Surrogate-model predictions

[ML-r2SCAN+rVV10] vanadium nitride (110) with a thallium(0001) overlayer (remark: this method has passed no lab check, and failed one on pairs that react): separation work = 1.45 J m-2
[ML-r2SCAN+rVV10] Co2Al9(101) (P2_1/c)/yttrium monosilicide (001) (Cmcm) junction: ideal work of separation (W_sep) = 2.43 J m-2
[ML-r2SCAN+rVV10] Fm-3m Al(111) on Pm-3m ThRh3(111): ideal work of separation (W_sep) = 4.11 J m-2
[ML-r2SCAN+rVV10] Im-3m V(110) on Fd-3m Lu2Ti2O7(110) (remark: this method failed a lab check: work of separation): ideal work of separation (W_sep) = 1.87 J m-2
[ML-r2SCAN+rVV10] Hf3AlN(001) (Cmcm)/magnesium niobate (100) (Pbcn) junction (remark: this method failed a lab check: work of separation): ideal work of separation (W_sep) = 1.91 J m-2
[ML-r2SCAN+rVV10] bismuth oxyiodide (001) (P4/nmm)/rubidium hexachlorostannate (110) (Fm-3m) junction: ideal work of separation (W_sep) = 0.13 J m-2
[ML-r2SCAN+rVV10] strontium stannate (010) (Pnma)/neodymium oxychloride (001) (P4/nmm) junction: ideal work of separation (W_sep) = 0.73 J m-2
[ML-r2SCAN+rVV10] tin dioxide (101) with an antimony(0001) overlayer (remark: this method failed a lab check: a work of adhesion's change between two substrates): separation work = 0.64 J m-2
[ML-r2SCAN+rVV10] PaAs2(001) (P4/nmm)/cadmium sulfide (10-10) (P6_3mc) junction (remark: this method failed a lab check: work of separation): ideal work of separation (W_sep) = 0.86 J m-2
[ML-r2SCAN+rVV10] silver(111) (Fm-3m)/InGaAs2(112) (P-4m2) [zincblende (110)] junction (remark: this method failed a lab check: work of separation): ideal work of separation (W_sep) = 1.14 J m-2
[ML-r2SCAN+rVV10] Li(110) on N-ended TaN(10−12) (tungsten carbide structure) (remark: this method has passed no lab check, and failed one on pairs that react): separation work = 2.47 J m-2
[ML-r2SCAN+rVV10] Hf5Si3(10-11) (P6_3/mcm)/scandium digermanide (021) (Cmcm) junction: ideal work of separation (W_sep) = 2.95 J m-2
[ML-r2SCAN+rVV10] BaMoO3(110) (Pm-3m)/AuSn4(001) (Ccce) junction: ideal work of separation (W_sep) = 0.8 J m-2
[ML-r2SCAN+rVV10] PtIn2(110) (Fm-3m)/Cu2CdGeTe4(001) (I-42m) junction (remark: this method failed a lab check: work of separation): ideal work of separation (W_sep) = 0.97 J m-2
[ML-r2SCAN+rVV10] platinum(100) (Fm-3m)/zirconium monotelluride (11-20) (P-6m2) junction: ideal work of separation (W_sep) = 3.55 J m-2
[ML-r2SCAN+rVV10] palladium diarsenide (100) (Pa-3)/niobium(110) (Im-3m) junction: ideal work of separation (W_sep) = 3.53 J m-2